Machine-learning estimates, not calculations

[estimated HSE06] polar orthorhombic HfO2 (space group Pca21), extra, interstitial copper atom beside tungsten substituting for hafnium: reaction energy gain for W_Hf(-1) + Cu_i(-1) → W_Hf–Cu_i(-2) = 1.13 eV